Calculated results with some random noise added

approximate HSE06 run on wurtzite ZnO, Ga on the Zn sublattice paired with the Cu-on-Zn substitution at nearest-neighbour distance finished: binding energy with pair and constituents neutral = 0.65 eV
approximate HSE06 run on bixbyite In2O3 (Ia-3), complex of nitrogen replacing an oxygen atom and a Zn_In substitution finished: pair binding energy for a Fermi level at mid-gap = 2.54 eV
approximate HSE06 run on bixbyite Y2O3, N at an O site beside Al substituting for Y finished: binding energy (positive if they attract) (Al_Y(0) + N_O(+4) → Al_Y–N_O(+4)) = 2.1 eV
approximate HSE06 run on 2H-MoS2 (P63/mmc), substitutional Ti on the Mo sublattice paired with the Mo vacancy finished: binding energy for E_F pinned at the valence band's top = 0.95 eV
approximate HSE06 run on monoclinic ZrO2, Hf at a site normally held by Zr adjacent to one Ca atom in place of a host Zr atom finished: binding energy associated with Ca_Zr(-2) + Hf_Zr(0) → Ca_Zr–Hf_Zr(-2) = 0.65 eV
approximate HSE06 run on wurtzite GaN, F occupying one N site paired with F on the N sublattice at nearest-neighbour distance finished: pair binding energy (F_N(0) + F_N(0) → F_N–F_N(0)) = 1.07 eV
approximate HSE06 run on bulk 2H-WS2, Ta replacing a W atom beside Cl replacing a S atom finished: binding energy of the complex formed via Cl_S(+1) + Ta_W(-1) → Cl_S–Ta_W(0) = 0.53 eV
approximate HSE06 run on quartz-type GeO2, single O vacancy and a vacancy left by a missing Ge atom side by side (remark: v_Ge–v_O can rearrange into a lower defect; v_Ge can rearrange into a lower defect) finished: energy released by the reaction v_Ge(0) + v_O(+1) → v_Ge–v_O(+1) = 4.61 eV
approximate HSE06 run on β-Ga2O3, C in place of one O atom paired with Cl in place of one O atom finished: binding energy (positive if they attract) (Fermi level at the conduction band's bottom) = 1.62 eV
approximate HSE06 run on HfZrO4 (Pc), one Ti atom in place of a host Hf atom and the Al_Zr substitutional defect on neighbouring sites, an ordered alloy (remark: the host may rearrange around Al_Zr–Ti_Hf(+2); the host may rearrange around Al_Zr(+1)) finished: complex binding energy for total charge +2 = 0 eV
approximate HSE06 run on α-Al2O3, N on O's site next to N on O's site (remark: the host may rearrange around N_O–N_O(+3)) finished: association energy for N_O(+1) + N_O(+2) → N_O–N_O(+3) = 2.41 eV
approximate HSE06 run on rock-salt MgO, Al on the Mg site next to N at an O site finished: pair binding energy at total charge +1 = 0.53 eV
approximate HSE06 run on c-Si, Ge_Si substitutional defect and a single Al atom replacing Si side by side finished: binding energy, neutral complex from neutral partners = -0.18 eV
approximate HSE06 run on fluorite CaF2, substitutional yttrium on the calcium sublattice next to yttrium replacing a calcium atom (remark: the host may rearrange around Y_Ca–Y_Ca(0)) finished: binding energy (positive if they attract) (between neutral defects) = 0.86 eV
approximate HSE06 run on alpha-quartz SiO2, complex of boron at a silicon site and carbon in place of one silicon atom (remark: the host may rearrange around B_Si–C_Si(+1)) finished: binding energy (attraction positive) for B_Si(0) + C_Si(+1) → B_Si–C_Si(+1) = 0.74 eV
approximate HSE06 run on monoclinic HfO2 (P21/c), nearest-neighbor pair of a Sn_Hf substitution and a La_Hf substitution (remark: the host may rearrange around La_Hf–Sn_Hf(+1); the host may rearrange around La_Hf(+1)) finished: stabilization energy of the pair in La_Hf(+1) + Sn_Hf(0) → La_Hf–Sn_Hf(+1) = 0.81 eV
approximate HSE06 run on C (Fd-3m), As on the C sublattice with a single S atom replacing C as its nearest neighbour finished: energy released by the reaction As_C(+1) + S_C(+1) → As_C–S_C(+2) = -1.61 eV
approximate HSE06 run on c-BN, Si substituting for B in the first coordination shell of the V_N defect (remark: v_N can rearrange into a lower defect) finished: complex binding energy, Si_B(+1) + v_N(-1) → Si_B–v_N(0) = 4.58 eV
approximate HSE06 run on 3C-GaP, magnesium atom occupying a gallium site next to a phosphorus vacancy (remark: v_P can rearrange into a lower defect) finished: binding energy (positive if they attract) (Mg_Ga(-1) + v_P(-2) → Mg_Ga–v_P(-3)) = 0.43 eV
approximate HSE06 run on cubic Sc2O3 (Ia-3), Si_Sc-V_Sc complex finished: pair binding energy at total charge -4 = -0.21 eV
approximate HSE06 run on 4H-SiC, C interstitial beside Al substituting for Si finished: association energy for Al_Si(0) + C_i(+2) + h⁺ → Al_Si–C_i(+3) = 1.23 eV
approximate HSE06 run on β-Si3N4, nearest-neighbour configuration of a single P atom replacing Si and one P atom in place of a host Si atom (remark: P_Si–P_Si(-6) may not be converged; some electrons of P_Si–P_Si(-6) may be the host's own; some electrons of P_Si(-3) may be the host's own) finished: binding energy (attraction positive) for P_Si(-3) + P_Si(-3) → P_Si–P_Si(-6) = -1.73 eV
approximate HSE06 run on InGaZnO4 (P2/m), Ga on Zn's site next to Sn on In's site, an ordered alloy finished: equilibrium binding energy at mid-gap = -0.32 eV
approximate HSE06 run on zinc-blende GaSb, V_Ga-V_Sb pair (remark: v_Sb can rearrange into a lower defect) finished: binding energy (Fermi level at mid-gap) = 1.53 eV
approximate HSE06 run on cuprite Cu2O, V_O-H_i pair (remark: the atom fills the vacancy) finished: complex binding energy for total charge +1 = 0.87 eV
approximate HSE06 run on zinc-blende AlAs (F-43m), V_Al vacancy next to an extra, interstitial H atom (remark: v_Al–H_i can rearrange into a lower defect; v_Al can rearrange into a lower defect) finished: complex binding energy, v_Al(-1) + H_i(-1) → v_Al–H_i(-2) = 2.39 eV
approximate HSE06 run on cubic InP (F-43m), O on the P site next to O at a P site finished: binding energy (positive if they attract) (O_P(0) + O_P(0) → O_P–O_P(0)) = 0.97 eV
approximate HSE06 run on zircon (ZrSiO4), vacancy of O next to a vacancy of Zr (remark: v_O–v_Zr(-4) may not be converged; v_Zr(-4) may not be converged) finished: binding energy for E_F pinned at the host's own trapped electron's level = -0.03 eV
approximate HSE06 run on wurtzite AlN (P63mc), nearest-neighbour pair of Sc at a site normally held by Al and substitutional Si on the Al site finished: binding energy at E_F = the valence band's top = 0.33 eV